| Formula | Space group | Functional | Result |
|---|---|---|---|
| Ca4Ga3Ge | Pmm2 | ML-r2SCAN | plasma frequency 2.84 eV |
| Au3Bi4Os4Pt | P2/m | ML-r2SCAN | plasma frequency 3.46 eV |
| Ba8Pt3Sb2 | Cmmm | ML-r²SCAN+rVV10 | plasma frequency 1.50 eV |
| Mn4ReRu | P-6m2 | ML-r²SCAN, from the Fermi surface | average Drude plasma frequency 2.38 eV |
| AlCu6Pd6Ru2Sc4 | C2/m | ML-r2SCAN | plasma frequency 3.09 eV |
| SrLaPt10 | Pmmm | ML-r2SCAN | plasma frequency 4.78 eV |
| CGaN5Sc8Zr4 | Cmcm | ML-r2SCAN | plasma frequency 2.45 eV |
| BaBi4Mg4Rh3Sb | I-4m2 | ML-r2SCAN | plasma frequency 2.97 eV |
| CuSn2YZn | I-4m2 | ML-r2SCAN | plasma frequency 3.67 eV |
| Y3Au4In2 | Amm2 | ML-r2SCAN | plasma frequency 3.79 eV |
| AlCo3Mg5Pt5 | P4/mmm | ML-r2SCAN | plasma frequency 4.65 eV |
| CdCrTe4 | C2/m | ML-r²SCAN+rVV10 | plasma frequency 3.00 eV |